# ML estimates for known or invented materials (not simulated directly)

We ran ML-r2SCAN on Sr$_{2}$IrCu$_{3}$Fe$_{4}$ in P-4m2 and found that its reflectance at 633 nm is 56.1 %. When Mg4YTe5 in I4/mmm is calculated with ML-r2SCAN+rVV10, the reflectance at 633 nm is 19.5 %. We ran ML-r2SCAN on Mg$_{3}$Ga$_{2}$Al$_{3}$ in P6$_{3}$/mmc and found that its reflectance at 633 nm is 77.4 %. We ran ML-r2SCAN on CaTi$_{3}$Te$_{6}$ in P6$_{3}$/mcm and found that its reflectance at 633 nm is 33.6 %. We ran ML-r2SCAN on MgAs$_{4}$Ge in F-43m and found that its reflectance at 633 nm is 38.1 %. When Zr$_{6}$RhZn in R-3 is calculated with ML-r2SCAN, the reflectance at 633 nm is 64.3 %. When Sr2Rh6ZnGa in C2/m is calculated with ML-r2SCAN, the reflectance at 633 nm is 61.2 %. When Sr$_{2}$PdGa$_{5}$ in Cmcm is calculated with ML-r2SCAN, the reflectance at 633 nm is 59.7 %. When Rh$_{8}$GaAl$_{2}$ in Immm is calculated with ML-r2SCAN, the reflectance at 633 nm is 68.3 %. We ran ML-r2SCAN on V3Ir2Pt in P4/mmm and found that its reflectance at 633 nm is 60.6 %. When Hg$_{15}$Sm in P-6m2 is calculated with ML-r2SCAN, the reflectance at 633 nm is 66.7 %. We ran ML-r2SCAN on Y$_{3}$Ag$_{2}$Ge in P4/nmm and found that its reflectance at 633 nm is 50.9 %. When Ag3BiSe4 in C2/m is calculated with ML-r2SCAN, the reflectance at 633 nm is 42.2 %. When Nb$_{3}$AuC in Cmcm is calculated with ML-r2SCAN, the reflectance at 633 nm is 57.0 %. We ran ML-r2SCAN on CaScGa$_{2}$ in P4/mmm and found that its reflectance at 633 nm is 57.2 %. When SrLa$_{6}$Mg$_{5}$ in Cmmm is calculated with ML-r2SCAN, the reflectance at 633 nm is 62.9 %. We ran ML-r2SCAN on Hf$_{8}$CP$_{3}$S$_{3}$ in R-3m and found that its reflectance at 633 nm is 55.5 %. When Pt$_{6}$GaAl in P4/mmm is calculated with ML-r2SCAN, the reflectance at 633 nm is 59.3 %. When Nb2CGe in P63/mmc is calculated with ML-r2SCAN, the reflectance at 633 nm is 54.1 %. We ran ML-r2SCAN on ThCoC in P4$_{1}$22 and found that its reflectance at 633 nm is 53.8 %. We ran ML-r2SCAN on RhTi$_{2}$Ni$_{2}$In$_{3}$ in Amm2 and found that its reflectance at 633 nm is 54.5 %. We ran ML-r2SCAN on HfFeHg$_{2}$B$_{2}$Pt$_{10}$ in Pmma and found that its reflectance at 633 nm is 60.8 %. We ran ML-r2SCAN on Nd$_{2}$LiO$_{2}$ in Cmm2 and found that its reflectance at 633 nm is 44.7 %. We ran ML-r2SCAN on Mg2Rh5La2Ga in P4/mbm and found that its reflectance at 633 nm is 53.6 %.